{"formula": "hafnium phosphide Hf7P4", "sg": "C2/m", "xc": "ML-r2SCAN", "bulk modulus B_0 [GPa]": 156}
{"formula": "YN5", "sg": "Cmmm", "xc": "ML-r2SCAN", "bulk modulus B_0 [GPa]": 64}
{"formula": "ytterbium copper carbide YbCu16C8", "sg": "Pmn21", "xc": "ML-r2SCAN", "bulk modulus B_0 [GPa]": 153}
{"formula": "manganese titanium sulfide MnTiS3", "sg": "R-3", "xc": "ML-r2SCAN", "bulk modulus B_0 [GPa]": 81}
{"formula": "radium rhodium osmium oxide Ra24RhOs7O48", "sg": "P-1", "xc": "ML-r2SCAN", "bulk modulus B_0 [GPa]": 84}
{"formula": "CaYPdPt", "sg": "Amm2", "xc": "ML-r2SCAN", "bulk modulus B_0 [GPa]": 79}
{"formula": "molybdenum gallium selenide Mo6GaSe", "sg": "Pm-3", "xc": "ML-r2SCAN", "bulk modulus B_0 [GPa]": 239}
{"formula": "Ca2As2O5", "sg": "P21/c", "xc": "ML-r2SCAN", "bulk modulus B_0 [GPa]": 52}